Machine-learning estimates, not calculations

## Mo(110) grown on Ca4P2O(001)
ML-predicted r²SCAN+rVV10 results
remark: this method failed a lab check: work of separation
separation work: 1.6 J/m²

## Al(111) grown on bcc W(110)
ML-predicted r²SCAN+rVV10 results
separation work: 4.18 J/m²

## RbErO2(0001) grown on CdBr2(0001)
ML-predicted r²SCAN+rVV10 results
separation work: 0.23 J/m²

## FeP2(101) grown on ZnGeAs2(100)
ML-predicted r²SCAN+rVV10 results
separation work: 1.7 J/m²

## ZrTe5(010) grown on PtIn2(111)
ML-predicted r²SCAN+rVV10 results
separation work: 0.49 J/m²

## Al(111) grown on WC(11-20)
ML-predicted r²SCAN+rVV10 results
separation work: 3.95 J/m²

## TiSe(10-10) grown on hexagonal Co(10-11)
ML-predicted r²SCAN+rVV10 results
separation work: 2.83 J/m²

## KYS2(0001) grown on HfS2(0001)
ML-predicted r²SCAN+rVV10 results
separation work: 0.26 J/m²

## TiSe2(0001) grown on AcOBr(001)
ML-predicted r²SCAN+rVV10 results
remark: this method failed a lab check: work of separation
separation work: 0.27 J/m²

## Mo3Si(110) grown on BaF2(110)
ML-predicted r²SCAN+rVV10 results
remark: this method failed a lab check: work of separation
separation work: 1.12 J/m²

## RuTe2(100) grown on GaP(110)
ML-predicted r²SCAN+rVV10 results
separation work: 1.08 J/m²

## Cmcm YGe3(010) on Cmcm ScGe(010)
ML-predicted r²SCAN+rVV10 results
separation work: 2.72 J/m²

## TiAl3(112) grown on Ba3SiO5(110)
ML-predicted r²SCAN+rVV10 results
remark: this method failed a lab check: work of separation
separation work: 1.77 J/m²

## Cu(111) grown on KHoS2(0001)
ML-predicted r²SCAN+rVV10 results
remark: this method failed a lab check: work of separation
separation work: 0.34 J/m²

## TmTl(100) grown on NbTe2(10-1)
ML-predicted r²SCAN+rVV10 results
separation work: 1.99 J/m²

## ZrTe(10-10) grown on PdAs2(100)
ML-predicted r²SCAN+rVV10 results
separation work: 0.74 J/m²